largely disordered Ag₃Ru on top of a-HfO₂ | ML-DFT-r2SCAN (remark: a learned potential made the glass; this method failed a lab check) | metal gate effective work function 4.4 eV
PtW on top of a-HfO₂, with 2 interfacial O atoms per nm² | ML-DFT-r2SCAN (remark: a learned potential made the glass; this method failed a lab check) | metal gate effective work function 4.6 eV
Mg on top of a-SiO₂ | ML-DFT-r2SCAN (remark: a learned potential made the glass; this method failed a lab check) | metal gate effective work function 3.4 eV
largely disordered AgRe on top of a-HfO₂, with 7 interfacial O atoms per nm² | ML-DFT-r2SCAN (remark: a learned potential made the glass; this method failed a lab check) | metal gate effective work function 5.3 eV
IrY on top of a-HfSiO₄ | ML-DFT-r2SCAN (remark: a learned potential made the glass; this method failed a lab check) | metal gate effective work function 3.8 eV
crystalline AgTa on top of a-Al₂O₃, with 7 interfacial O atoms per nm² | ML-DFT-r2SCAN (remark: a learned potential made the glass; this method failed a lab check) | metal gate effective work function 4.5 eV
crystalline NbAlC₂ on top of a-HfO₂ | ML-DFT-r2SCAN (remark: a learned potential made the glass; this method failed a lab check) | metal gate effective work function 3.7 eV
BeTa on top of a-HfSiO₄ | ML-DFT-r2SCAN (remark: a learned potential made the glass; this method failed a lab check) | metal gate effective work function 4.0 eV